Estimates for ideal, clean interfaces

According to ML-estimated r2SCAN+rVV10, P63/mmc Ti2AlC(0001) on Fd-3m Ge(110) (remark: this method failed a lab check: work of separation) has an ideal work of separation of 3.66 J/m^2.
At the ML-estimated r2SCAN+rVV10 level, tetragonal BaTiO₃(210) covered by Ta₂Ni(211) (remark: this method failed a lab check: work of separation) shows an ideal work of separation of 2.71 J/m^2.
At the ML-estimated r2SCAN+rVV10 level, Cs₂TeCl₆(110) covered by TaO₂(110) (remark: this method failed a lab check: work of separation) shows an ideal work of separation of 0.61 J/m^2.
According to ML-estimated r2SCAN+rVV10, P42/mnm RuO2(110) on Pm-3m MgPd(100) has an ideal work of separation of 3.58 J/m^2.
At the ML-estimated r2SCAN+rVV10 level, BaAg₅(101̄0) covered by VB(001) shows an ideal work of separation of 2.11 J/m^2.
According to ML-estimated r2SCAN+rVV10, LaCuOSe(102) covered by Pd₃Sn(100) (remark: this method failed a lab check: work of separation) has an ideal work of separation of 1.7 J/m^2.
According to ML-estimated r2SCAN+rVV10, the BaO(110)/Pb(111) interface (remark: this method failed a lab check: a work of adhesion's change between two substrates) has an ideal work of separation of 0.84 J/m^2.
According to ML-estimated r2SCAN+rVV10, Pm-3m CuAu3(100) on Fd-3m TiW(100) [bcc (100)] has an ideal work of separation of 4.01 J/m^2.
At the ML-estimated r2SCAN+rVV10 level, LiF(100) covered by HfIr₃(100) (remark: this method failed a lab check: work of separation) shows an ideal work of separation of 1.03 J/m^2.
At the ML-estimated r2SCAN+rVV10 level, SrO(100) covered by TiAl₃(112) (remark: this method failed a lab check: work of separation) shows an ideal work of separation of 1.14 J/m^2.
According to ML-estimated r2SCAN+rVV10, Nd(0001) covered by ZrTe(101̄0) has an ideal work of separation of 1.63 J/m^2.
At the ML-estimated r2SCAN+rVV10 level, the corundum-type Ga₂O₃(112̄0)/Pt₃Sn(111) interface (remark: this method failed a lab check: a work of adhesion's change between two substrates) shows an ideal work of separation of 1.32 J/m^2.
According to ML-estimated r2SCAN+rVV10, PrH₂(111) covered by Tl(101̄1) has an ideal work of separation of 1.05 J/m^2.
At the ML-estimated r2SCAN+rVV10 level, V(100) covered by TaAs₂(201̄) shows an ideal work of separation of 3.68 J/m^2.
According to ML-estimated r2SCAN+rVV10, the SrSnO₃(001)/Ta(110) interface (remark: this method failed a lab check: a work of adhesion's change between two substrates) has an ideal work of separation of 4.07 J/m^2.
According to ML-estimated r2SCAN+rVV10, P4/nmm Bi2OS2(001) on F-43m AlP(110) has an ideal work of separation of 0.78 J/m^2.
At the ML-estimated r2SCAN+rVV10 level, LiAlGe(110) covered by GaSb(110) shows an ideal work of separation of 1.64 J/m^2.
According to ML-estimated r2SCAN+rVV10, HfGe₂(010) covered by TiN(100) has an ideal work of separation of 1.63 J/m^2.
According to ML-estimated r2SCAN+rVV10, monoclinic Ga₂O₃(100) covered by RuAl(100) (remark: this method failed a lab check: work of separation) has an ideal work of separation of 2.46 J/m^2.
According to ML-estimated r2SCAN+rVV10, LuPd(100) covered by Ni₃Si(110) has an ideal work of separation of 4.7 J/m^2.
At the ML-estimated r2SCAN+rVV10 level, the rock salt-type TaN(110)/Ca(001) interface (remark: this method has passed no lab check, and failed one on pairs that react) shows an ideal work of separation of 2.86 J/m^2.
At the ML-estimated r2SCAN+rVV10 level, MgO(100) covered by Li(100) (remark: this method failed a lab check: work of separation) shows an ideal work of separation of 0.49 J/m^2.
At the ML-estimated r2SCAN+rVV10 level, LiPd(0001) covered by TiAl₃(101) shows an ideal work of separation of 3.67 J/m^2.
According to ML-estimated r2SCAN+rVV10, BeS(110) covered by Al₂TiO₅(010) has an ideal work of separation of 0.74 J/m^2.
According to ML-estimated r2SCAN+rVV10, cubic GaN(110) covered by FeAl₆(100) (remark: this method failed a lab check: work of separation) has an ideal work of separation of 2.26 J/m^2.
At the ML-estimated r2SCAN+rVV10 level, HoAuSn(110) covered by AlInP₂(112) [zincblende (110)] shows an ideal work of separation of 1.54 J/m^2.
At the ML-estimated r2SCAN+rVV10 level, BaO₂(001) covered by SiS₂(110) shows an ideal work of separation of 0.23 J/m^2.
At the ML-estimated r2SCAN+rVV10 level, R-3m Ti8C5(01-15) on P63/mmc NbSe2(0001) shows an ideal work of separation of 2.01 J/m^2.
At the ML-estimated r2SCAN+rVV10 level, Pm-3m TiRu(100) on Cmcm CaAg(001) shows an ideal work of separation of 2.58 J/m^2.
According to ML-estimated r2SCAN+rVV10, rhombohedral Ga₂O₃(0001) covered by Ca₃VN₃(010) has an ideal work of separation of 2.41 J/m^2.
At the ML-estimated r2SCAN+rVV10 level, Ba₂SnO₄(001) covered by Tl(101̄0) (remark: this method failed a lab check: work of separation) shows an ideal work of separation of 0.54 J/m^2.
According to ML-estimated r2SCAN+rVV10, KF(100) covered by ZrS₂(0001) has an ideal work of separation of 0.19 J/m^2.